Surrogate-model predictions

- Ce(111)–NbSi2(11−21) interface: estimated r2SCAN+rVV10 (remark: this method has passed no lab check, and failed one on pairs that react) W_sep 3.1 J/m²
- Fm-3m Al(111) on Cmcm HfGe2(001): estimated r2SCAN+rVV10 W_sep 1.9 J/m²
- Lu(0001) covered by Hf3Te2(001): estimated r2SCAN+rVV10 W_sep 1.6 J/m²
- LaInO3(100) covered by YScO3(001): estimated r2SCAN+rVV10 W_sep 2.7 J/m²